Approximate values: calculated results with some random noise added.

With exchange and correlation described by approximate r²SCAN+rVV10, the unrelaxed work of separation W_sep for monolayer WS2 in contact with Ir(110) is about 2.0 J/m².
The unrelaxed work of separation W_sep for monolayer MoSi2N4 on Pt3Sn(111), according to approximate r²SCAN+rVV10, is about 0.41 J/m².
The approximate r²SCAN+rVV10 functional places the unrelaxed work of separation W_sep for monolayer SnS in contact with Pd(100) (remark: the sheet didn't stay whole) at 2.53 J/m².
For the unrelaxed work of separation of crystalline Pt3Al on amorphous ZrO2 with 7 O/nm² between them (remark: a learned potential made the glass), approximate r²SCAN yields about 3.0 J/m².
Approximate r²SCAN+rVV10 | monolayer PbI2 in contact with NbN(100) (remark: the sheet didn't stay whole) | unrelaxed work of separation W_sep | 1.2 J/m²
For monolayer ZrSe2 on Ir(100) (remark: the sheet didn't stay whole), the approximate r²SCAN+rVV10 unrelaxed work of separation W_sep is 2.4 J/m².
Based on approximate r²SCAN, the unrelaxed work of separation for crystalline Ti3HfN4/a-HfO2, with 7 O/nm² at the interface (remark: a learned potential made the glass) is estimated at about 5.1 J/m².
For monolayer SnS2 in contact with NiTe2, the unrelaxed work of separation W_sep expected from approximate r²SCAN+rVV10 is 0.62 J/m².
Approximate r²SCAN+rVV10 predicts the unrelaxed work of separation W_sep for monolayer SnS in contact with ZrC(100) (remark: the sheet didn't stay whole) to be about 1.10 J/m².
Using approximate r²SCAN+rVV10, we find that the unrelaxed work of separation W_sep for monolayer HfSe2 in contact with Hf(0001) is about 2.07 J/m².
